Formula	Method	Barrier height ΦBn [eV]
NiAl(110) bonded to Ca-terminated CaSnO₃(010)	ML-r2SCAN+rVV10 with HSE06 band edges	0.24
Tl(0001) bonded to YF₃(111)	ML-r2SCAN+rVV10 with HSE06 band edges	3.65
Sb(0001) bonded to BeO(11−20)	ML-r2SCAN+rVV10 with HSE06 band edges	5.37
Au(111) bonded to YTaO₄(010)	ML-r2SCAN+rVV10 with HSE06 band edges	1.93
Na(110) bonded to BP(110)	ML-r2SCAN+rVV10 with HSE06 band edges	1.02
Cu(001) bonded to CaTiO₃(100)	ML-r2SCAN+rVV10 with HSE06 band edges	0.18
Rh(111) bonded to HfGeO₄(001)	ML-r2SCAN+rVV10 with HSE06 band edges	2.33
Au(001) bonded to LiF(110)	ML-r2SCAN+rVV10 with HSE06 band edges	6.49